These calculated values have been blurred a little, so none is exact.

The value we adopt for the approximate DFT-r2SCAN migration barrier Em in the [0 0 1] direction of Asᵢ migration in α-quartz SiO₂ (P3₂21, singly negative) is 0.2 eV.
Evaluating the barrier to long-range migration in three dimensions for Siᵢ migration in garnet Y₃Al₅O₁₂ (Ia3̄d, doubly positive) (remark: 1 of the search's elastic bands or relaxations gave no result, which could hide a lower path; In r2SCAN a form with the displaced host atom further from the guest, or the host further rearranged, lies up to 0.4 eV below the lowest compact form) with approximate DFT-r2SCAN gives 0.8 eV.
When Siᵢ migration in rhombohedral LaAlO₃ (R3̄c, net charge +4) (remark: r2SCAN's barrier changed by +0.31 eV from the smaller supercell to the larger, so it may not be converged in the cell's size) is treated with approximate DFT-HSE06, the barrier to long-range migration in three dimensions is 0.5 eV.
Q: What is the approximate DFT-HSE06 migration barrier Em in the [0 0 1] direction for P migration by the interstitial mechanism in Si2N2O (Cmc21, orthorhombic, charge +1)? A: 0.98 eV.
Question: For Gaᵢ migration in anatase TiO₂ (I4₁/amd, triply positive), what is the barrier to long-range migration in three dimensions in approximate DFT-HSE06? Answer: 0.54 eV.
For the barrier to long-range migration in three dimensions for K migration by the interstitial mechanism in GaP (F-43m, zinc-blende, charge +1), the approximate DFT-HSE06 value is about 1.82 eV.
For a system consisting of Coᵢ migration in zircon-type HfSiO₄ (I4₁/amd, singly positive, unpaired electrons: 2) (remark: By the program's test, r2SCAN's top is a crossing of two electronic states, and not a smooth saddle), the approximate DFT-HSE06 migration barrier Em in the [0 0 1] direction is 0.58 eV.
Question: For interstitial vanadium diffusion in bulk 2H-WSe₂ (P6₃/mmc, doubly positive, unpaired electrons: 3) (remark: r2SCAN's barrier changed by -0.15 eV from the smaller supercell to the larger, so it may not be converged in the cell's size; In r2SCAN, at the lowest form or the saddle, the supercell's whole layers have slid past each other by 0.3 Å, which one atom in a real crystal can't cause, so the real barrier may differ), what is the migration energy for two-dimensional diffusion in the (0 0 1) plane in approximate DFT-HSE06? Answer: 1.49 eV.
Entry for F migration by the interstitial mechanism in AlAs (F-43m, zinc-blende, charge -1): approximate DFT-HSE06 barrier to long-range migration in three dimensions = about 1.35 eV.
For the migration energy for two-dimensional diffusion in the (0 0 1) plane of Arᵢ migration in hexagonal BN (P6₃/mmc, net charge 0), approximate DFT-r2SCAN yields about 0.21 eV.
The approximate DFT-r2SCAN prediction for the migration barrier Em in the [1 0 1] direction of Moᵢ migration in monoclinic ZrO₂ (P2₁/c, doubly positive, unpaired electrons: 2) (remark: In HSE06 the form with 0 unpaired electrons is 0.13 eV lower, and its own barrier is 3.35 eV) is about 2.91 eV.
